Zn<sub>4</sub>CdTe<sub>4</sub>S (100) surface (space group No. 44), from the bulk band edges | ML-r2SCAN | ionisation energy 5.43 eV
RbF(100)/LaAs(100) (Fm-3m) stack | ML-r²SCAN+rVV10 (remark: this method failed a lab check) | interfacial work of separation 0.46 J/m²
LiMnRh4Al6 (space group I-42d) | ML-r2SCAN | enthalpy of formation -0.85 eV per atom
RbBeAgTe<sub>4</sub>MoBr<sub>5</sub> (space group No. 160) | ML-HSE06 | estimated band gap 1.61 eV
C<sub>12</sub>H<sub>20</sub>N<sub>2</sub>OGe (space group No. 4) | ML-r²SCAN+rVV10 | enthalpy of formation -0.15 eV per atom
ScSe(100)/LaN(100) | ML-r²SCAN+rVV10 with HSE06 band edges (remark: this method failed a lab check) | φ<sub>Bn</sub> -0.63 eV
SnPt<sub>4</sub>Mg<sub>3</sub> (space group No. 139) | ML-r2SCAN | bulk modulus B<sub>0</sub> 147 GPa
Ni<sub>3</sub>Cr (221) surface (space group No. 221) | ML-RPBE | vacuum work function 4.35 eV
a-Si<sub>0.6</sub>Ga<sub>0.4</sub>O<sub>1.8</sub> on a GaP substrate | ML-r²SCAN with hybrid band edges (remark: a learned potential made the glass; this method failed a lab check) | conduction band offset (Si<sub>0.6</sub>Ga<sub>0.4</sub>O<sub>1.8</sub> relative to GaP) 1.50 eV
BL CaI<sub>2</sub> | ML-r²SCAN+rVV10 (remark: this method failed a lab check) | work of adhesion 0.163 J/m²
MgGa<sub>2</sub>O<sub>4</sub> (magnesium gallate) (space group No. 160), V<sub>O</sub> | ML-r²SCAN with HSE06 band edges (remark: further charges may be stable) | (1+/0) charge transition level above the VBM 3.19 eV
InP/In<sub>0.25</sub>Al<sub>0.75</sub>As, strained to Zn<sub>0.125</sub>Cd<sub>0.875</sub>Se (001) | ML-HSE06 with spin–orbit coupling (remark: this method failed a lab check) | E<sub>c</sub>(In<sub>0.25</sub>Al<sub>0.75</sub>As) - E<sub>c</sub>(InP) 0.52 eV
amorphous La46Ti34Hf20 oxide | ML-r²SCAN+rVV10 (remark: a learned potential made the glass) | E-modulus 100 GPa
SiNi<sub>8</sub>As<sub>4</sub>PRh<sub>8</sub> (space group No. 194) | ML-r2SCAN | enthalpy of formation -0.39 eV per atom
BiRh4Te7 (space group R3), (10-10) surface | ML-r2SCAN | surface energy γ 0.58 J/m²
Ca<sub>2</sub>B<sub>5</sub> (space group No. 15) | ML-r2SCAN | estimated band gap 0.00 eV
Mo(110)/LaCuOSe(100), lattice match 4 | ML-r²SCAN+rVV10 with HSE06 band edges (remark: this method failed a lab check) | φ<sub>Bn</sub> 1.26 eV
MoGeAs (11-3) surface (space group No. 12) | ML-r²SCAN+rVV10 | vacuum work function 4.74 eV
SiPoO4 (space group Cmc21) | ML-r²SCANh | static dielectric constant κ 18.5
Ge<sub>25</sub>Se<sub>43</sub>S<sub>32</sub> glass (at.%) | ML-r2SCAN (remark: a learned potential made the glass) | static k value 6.55
MgAl<sub>2</sub>BRu<sub>5</sub> (space group No. 143) | ML-r2SCAN | plasma energy 3.37 eV
CsTlVS3 (space group P-1), (1-10) surface | ML-r²SCAN+rVV10 | surface energy γ 0.25 J/m²
A15 W(100)/SrO(100) | ML-r²SCAN+rVV10 with HSE06 band edges (remark: this method failed a lab check) | φ<sub>Bn</sub> 0.83 eV
Ni2Ti4O9 (space group P1) | ML-r²SCAN+U | bulk modulus B<sub>0</sub> 194 GPa